Estimated by a model fitted to DFT

According to estimated HSE06, a nearest-neighbor pair of Se at a N site and substitutional In on the Al sublattice in w-AlN (remark: shallow levels aren't counted) has a ε(+1/0) referenced to the valence band edge of 5.03 eV.

At the surrogate HSE06 level, the nearest-neighbour configuration of one Mn atom in an interstitial position and a single Mg atom replacing Si in silicon (remark: shallow levels aren't counted) shows a transition level above valence band (+1/0) of 0.5 eV.

At the estimated HSE06 level, a Sc_Zn substitution next to the Zn vacancy in zinc-blende ZnSe (remark: shallow levels aren't counted) shows a E(+1/0) − E_VBM of 0.32 eV.

According to estimated HSE06, La in place of one Zr atom next to W at a Zr site in monoclinic ZrO2 (remark: shallow levels aren't counted) has a transition level for -1/-2 relative to the VBM of 4.96 eV.

At the ML-HSE06 level, the nearest-neighbour pair of one P atom in place of a host Si atom and an interstitial Co atom in 4H-SiC (remark: shallow levels aren't counted) shows a +3/+2 level, VBM-referenced of 0 eV.

According to ML-estimated HSE06, N at a site normally held by O and one Ni atom in an interstitial position side by side in hexagonal La2O3 (remark: shallow levels aren't counted) has a transition level above valence band (+5/+4) of 1.39 eV.

At the ML-predicted HSE06 level, the 1NN complex of Cd at a site normally held by Si with Ti at a site normally held by Si in β-Si3N4 (remark: shallow levels aren't counted) shows a transition level above valence band (-2/-3) of 4.89 eV.

According to surrogate HSE06, substitutional Fe on the Ga site next to Si on the As sublattice in zinc-blende GaAs (remark: shallow levels aren't counted) has a transition level for -1/-2 relative to the VBM of 1.07 eV.

At the ML-predicted HSE06 level, B at an In site next to a V_Zn vacancy in InGaZnO4 [P2/m] (an ordered alloy) (remark: shallow levels aren't counted) shows an energy of the +1/-1 transition above the valence band top of 1.26 eV.

According to ML-estimated HSE06, the V_O defect next to one Cu atom in an interstitial position in monoclinic HfO2 (remark: shallow levels aren't counted) has a position of the -1/-2 level above the VBM of 5.39 eV.

At the ML-predicted HSE06 level, As on O's site next to Mg on Al's site in θ-Al2O3 [C2/m] (remark: shallow levels aren't counted) shows a thermodynamic 0/-1 level above the valence band of 3.14 eV.

According to estimated HSE06, P substituting for O next to Ti on the Ge site in α-quartz GeO2 [P3121] (remark: shallow levels aren't counted) has a transition level above valence band (+4/+3) of 0.57 eV.

According to ML-HSE06, the La_In-Mo_In complex in zinc-blende InP [F-43m] (remark: shallow levels aren't counted) has a +3/+2 level, VBM-referenced of 0.19 eV.

According to ML-estimated HSE06, a complex of a Hf_Zr substitution and O in place of one Zr atom in zircon, ZrSiO4 (remark: shallow levels aren't counted) has a transition level above valence band (+2/+1) of 0.87 eV.

According to ML-predicted HSE06, the first-neighbour pair formed by C on the O sublattice and a single Cd atom replacing Hf in HfZrO4 [Pc] (an ordered alloy) (remark: shallow levels aren't counted) has a 0/-2 level, VBM-referenced of 3.62 eV.

At the surrogate HSE06 level, the first-neighbour pair formed by a single Ni interstitial and P occupying one C site in C [Fd-3m] (remark: shallow levels aren't counted) shows a location of ε(0/-1) above the valence band edge of 4.42 eV.